Estimated by a model fitted to DFT

antifluorite Na2Te(110) deposited on orthorhombic SnS(100) was studied in surrogate r2SCAN+rVV10, where its work of separation equals 0.32 J/m².

bcc W(111) deposited on trigonal Ag2BaS2(0001) was studied in surrogate r2SCAN+rVV10 (remark: this method failed a lab check: work of separation), where its work of separation equals 2.81 J/m².

tetragonal YB4(110) deposited on fcc Pt(100) was studied in surrogate r2SCAN+rVV10, where its work of separation equals 4.76 J/m².

tetragonal Ta2B(001) deposited on rock-salt LiI(110) was studied in surrogate r2SCAN+rVV10 (remark: this method failed a lab check: work of separation), where its work of separation equals 0.76 J/m².

Im-3m Mo(100) on Pnma GeS(100) was studied in surrogate r2SCAN+rVV10 (remark: this method failed a lab check: work of separation), where its work of separation equals 2.74 J/m².

Within surrogate r2SCAN+rVV10, bcc Cs(100) deposited on antiperovskite Ti3InN(100) is found to have a work of separation of 0.63 J/m².

CsCl-type TmTl(111) deposited on hexagonal Zn(0001) was studied in surrogate r2SCAN+rVV10, where its work of separation equals 1.82 J/m².

Within surrogate r2SCAN+rVV10, pyrochlore Ca2Ta2O7(110) deposited on cubic NbRuSb(110) is found to have a work of separation of 1.21 J/m².